Formula & Method & Remark & n-type Schottky barrier [eV] \\
\hline
La3In on InP(001) & ML-r2SCAN with HSE06 band edges & this method failed a lab check & -0.05 \\
YIn on SiGe(001) & ML-r2SCAN with HSE06 band edges & this method failed a lab check & 0.33 \\
NiGa/ZnO(0001) interface & ML-r2SCAN with HSE06 band edges & this method failed a lab check & 0.20 \\
Ti3Pd5 on Ge(111) & ML-r2SCAN with HSE06 band edges & this method failed a lab check & 0.56 \\
Na/H-terminated diamond(100) interface & ML-r2SCAN with HSE06 band edges & this method failed a lab check & 4.03 \\
YIr2/InP(100) interface & ML-r2SCAN with HSE06 band edges & this method failed a lab check & 0.14 \\
Hf/diamond(100) interface & ML-r2SCAN with HSE06 band edges & this method failed a lab check & 3.83 \\
Ni3B/Cd2SeTe(110) interface & ML-r2SCAN with HSE06 band edges & this method failed a lab check & -0.17 \\